Estimates, from a fitted model

For each compound: ML-estimated formation energy [eV per atom]; ML-estimated thermal conductivity [W/(m K)]
RbRhO3 (rubidium rhodium oxide) -1.1 2.2
YTlTe3 (yttrium thallium telluride) -0.9 1.7